Surrogate-model predictions

Crystal & Theory & Work of separation per unit area [J m-2] \\
\hline
V$_3$S(110) [I-42m] covered by Nb$_3$Te(110) [Pm-3n] & ML-predicted r2SCAN+rVV10 & 4.14 \\
P6/mmm YB2(11-20) on P63/mmc Hf2S(0001) & ML-predicted r2SCAN+rVV10 & 3.34 \\
Tm(10-10) [P6$_3$/mmc] covered by Ti$_2$GaC(0001) [P6$_3$/mmc] & ML-predicted r2SCAN+rVV10 & 3.21 \\
NbAu$_2$(10-11) [P6/mmm] covered by CoGa(110) [Pm-3m] & ML-predicted r2SCAN+rVV10 & 3.19 \\